Estimated by a model fitted to DFT

With estimated HSE06, we obtain for hydrogen in an interstitial position complexed with hafnium at the magnesium position in MgO (Fm-3m) a binding energy (positive if they attract) (Hf_Mg(0) + H_i(-1) → Hf_Mg–H_i(-1)) of 0.78 eV.
Calculations on Sn on Hf's site next to interstitial H in monoclinic HfO2 (P21/c) with ML-HSE06 (remark: shallow levels aren't counted) yield a transition level above valence band (-1/-3) of 4.81 eV.
Calculations on O migration by the interstitial mechanism in MoS2 (P63/mmc) (bulk 2H, charge -2) with estimated HSE06 yield a migration barrier of 1.51 eV.
Calculations on interstitial bismuth (Bi_i) diffusion in Ge (Fd-3m) (diamond-cubic, q=+3) with ML-predicted HSE06 yield a migration barrier of 1.54 eV.
Calculations on diffusion of calcium-site molybdenum via calcium vacancies in CaF2 (Fm-3m) (fluorite-type, q=-2) with estimated r²SCAN yield a migration barrier of 2.3 eV.
With surrogate r²SCAN, we obtain for diffusion of silicon-site iron via silicon vacancies in SiC (P63mc) (4H, q=+2) a migration barrier of 5.63 eV.
Calculations on sodium at the boron position complexed with barium at the boron position in cubic BAs (F-43m) with ML-predicted HSE06 yield a binding energy (positive if they attract) (Ba_B(+1) + Na_B(0) → Ba_B–Na_B(+1)) of 1.28 eV.
With surrogate HSE06, we obtain for Se on O's site next to interstitial F in InGaZnO4 (P2/m) (an ordered alloy) a binding energy (positive if they attract) (between neutral defects) of 0.96 eV.
Calculations on Cd on Al's site next to interstitial H in alpha-Al2O3 (R-3c) with surrogate HSE06 (remark: shallow levels aren't counted) yield a transition level below conduction band (+2/+1) of 7.86 eV.
With estimated r²SCAN, we obtain for Mn migration by the interstitial mechanism in ZrO2 (P21/c) (monoclinic, charge 0) a migration barrier of 2.51 eV.
With ML-HSE06, we obtain for Ta on Zn's site next to Ti on Zn's site in wurtzite ZnO (P63mc) a binding energy (positive if they attract) (Fermi level at the valence band's top) of -2.2 eV.
With estimated r²SCAN, we obtain for interstitial nickel (Ni_i) diffusion in Sc2O3 (Ia-3) (bixbyite, q=+1) a migration barrier of 1.02 eV.